{"compound": "tetragonal indium antimonide (In2Sb)", "space_group": "I4/mcm", "system": "(211) surface", "method": "ML-r²SCAN", "vacuum work function [eV]": 4.16}
{"compound": "trigonal La-Nb-In-Pt compound LaNb3In16Pt4", "space_group": "P-3m1", "method": "ML-r²SCAN", "formation enthalpy [eV atom⁻¹]": -0.37}
{"compound": "monoclinic cesium rubidium tin phosphide (CsRb4SnP3)", "space_group": "P21/c", "method": "ML-r2SCAN+rVV10", "hole mass [mₑ]": 4.3}
{"compound": "triclinic Pb(PF6)F", "space_group": "P-1", "method": "ML-r2SCAN+rVV10", "formation enthalpy [eV atom⁻¹]": -2.91}
{"compound": "a-Sr67Ni33", "method": "ML-r²SCAN", "remark": "a learned potential made the glass", "density (d) [g cm⁻³]": 3.61}
{"compound": "amorphous Zr43Sn23Mo20Ga14 oxide", "method": "ML-r²SCAN", "remark": "a learned potential made the glass", "low-frequency dielectric constant": 17.2}
{"compound": "monoclinic Rb2Sr7Np2Be2O17", "space_group": "P21/c", "method": "ML-r²SCAN", "total (electronic + ionic) dielectric constant": 12.8}
{"compound": "hexagonal chromium cerium silicide (CrCe3Si8)", "space_group": "P6/mmm", "method": "ML-r²SCAN", "bulk resistivity at room temperature [μΩ·cm]": 57}
{"compound": "rhombohedral barium lanthanum yttrium sulfide (Ba3LaYS6)", "space_group": "R-3c", "method": "ML-r2SCAN and r2SCAN+rVV10", "total (electronic + ionic) dielectric constant": 14.6}
{"compound": "rhombohedral lithium strontium vanadium oxide (LiSr3VO6)", "space_group": "R-3c", "system": "(01-114) surface", "method": "ML-GGA-PBEsol", "E_vac − E_VBM [eV]": 4.04}
{"compound": "amorphous SiO2/HfO2 interface modified by an oxide layer of 75 at.% Sm and 25 at.% B on a cation basis", "method": "ML-r²SCAN", "remark": "a learned potential made the glass; this method failed a lab check; the HfO2 is largely crystalline", "threshold-voltage change (ΔV_TH) [V]": -0.404}
{"compound": "trigonal Si3N4 (10-10) on a cubic TiC (100) substrate", "method": "ML-r2SCAN+rVV10", "remark": "this method failed a lab check", "W_sep [J/m²]": 2.17}
{"compound": "Fe2Ti3V(PO4)6", "space_group": "P1", "system": "neutral O vacancy, O-rich", "method": "ML-r2SCAN+U", "defect formation enthalpy ΔH_f [eV]": 4.73}
{"compound": "melt-quenched amorphous Te47As34Se19", "method": "ML-r²SCAN", "remark": "a learned potential made the glass", "low-frequency dielectric constant": 22.0}
{"compound": "orthorhombic copper chromium fluoride (CuCr7F16)", "space_group": "Immm", "system": "(010) surface", "method": "ML-r2SCAN+U", "surface energy per unit area [J/m²]": 0.43}
{"compound": "KTa0.75Sb0.25O3/CaSnO3, pseudomorphic on K0.5Ag0.5Ta0.75Sb0.25O3(001)", "method": "an ML model of a dielectric-dependent hybrid + SOC", "remark": "this method failed a lab check", "conduction band step from KTa0.75Sb0.25O3 to CaSnO3 [eV]": 0.39}
{"compound": "Rh (110)/single-layer ZrS2 contact", "method": "ML-r2SCAN+rVV10", "unrelaxed W_sep [J/m²]": 2.37}
{"compound": "monoclinic Mn(SeO2)2(AsF6)2", "space_group": "Pc", "method": "ML-r2SCAN+U", "remark": "without LO-TO splitting", "highest optical phonon frequency at Γ [cm^-1]": 1036}
{"compound": "In0.5Al0.5As0.6875Sb0.3125/GaAs, pseudomorphic on CdS(001)", "method": "ML-HSE06 + SOC", "remark": "this method failed a lab check", "conduction band step from In0.5Al0.5As0.6875Sb0.3125 to GaAs [eV]": -0.34}
{"compound": "In0.875Al0.125P0.9375Sb0.0625/Hg0.375Cd0.625Se, pseudomorphic on GaAs(110)", "method": "ML-HSE06 + SOC", "remark": "this method failed a lab check", "conduction band step from In0.875Al0.125P0.9375Sb0.0625 to Hg0.375Cd0.625Se [eV]": -0.85}
{"compound": "LaAl0.5Lu0.5O3/YSc0.25In0.75O3 on LSAT(001)", "method": "an ML model of a dielectric-dependent hybrid + SOC", "remark": "this method failed a lab check", "conduction band step from LaAl0.5Lu0.5O3 to YSc0.25In0.75O3 [eV]": -1.09}
{"compound": "monoclinic MgZnScAlS5", "space_group": "Pm", "method": "ML-r²SCAN", "formation enthalpy [eV atom⁻¹]": -1.53}
{"compound": "triclinic C14H23NO2", "space_group": "P-1", "system": "N hopping between interstitial positions, ion charge: 2, path: the easiest", "method": "ML-r2SCAN on a learned potential's paths", "diffusion energy barrier [eV]": 0.77}
{"compound": "melt-quenched amorphous Y2O3-ZrO2-Ta2O5-TiO2 (27.7 mol% Y2O3, 24.1 mol% TiO2 and 14.2 mol% Ta2O5, balance ZrO2)", "method": "ML-r2SCAN with HSE06's shift", "remark": "a learned potential made the glass; this method failed a lab check", "estimated Tauc-plot optical bandgap [eV]": 4.56}